* a-(La2O3)0.351(ZrO2)0.365(SiO2)0.284: ML-r²SCAN with HSE06's shift (remark: a learned potential made the glass; this method failed a lab check) estimated Tauc-plot optical bandgap 5.5 eV
* In0.0625Al0.9375As/GaAs0.625P0.375 on InP(001): ML-HSE06 + SOC (remark: this method failed a lab check) valence band offset of In0.0625Al0.9375As with respect to GaAs0.625P0.375 -0.5 eV
* amorphous Nb0.6Si0.4O2.3 on 3C-SiC: ML-r²SCAN with hybrid band edges (remark: a learned potential made the glass; this method failed a lab check) conduction band offset of Nb0.6Si0.4O2.3 with respect to 3C-SiC 1.1 eV
* O9 Te2 V2 (P2_1/c), bromine atom occupying a tellurium lattice site, growth conditions most conducive to defect formation: ML-r²SCAN with HSE06 band edges (remark: further charges may be stable) formation energy with the Fermi level at midgap 1.3 eV
* Au1 Ca24 Hf3 O32 (P4/mmm): ML-r2SCAN meta-GGA formation energy from the elements -3.2 eV atom⁻¹
* Cr2 Cs1 O8 Pd1 (P-3): ML-r2SCAN meta-GGA (remark: without LO-TO splitting) highest Γ-point phonon frequency 975 cm-1
* Rh(001) on LiF(110) (rock salt structure): ML-r²SCAN+rVV10 with HSE06 band edges n-type barrier height 6.2 eV
* amorphous Ge24Sb14S4Te58: an ML model of a learned potential mass density 5.5 g/cc